Estimated by a model fitted to DFT

Q: What does ML-predicted r²SCAN+rVV10 give for Nb$_{2}$C(100) with a Re(0001) overlayer?
A: The work of separation is 3.96 J/m².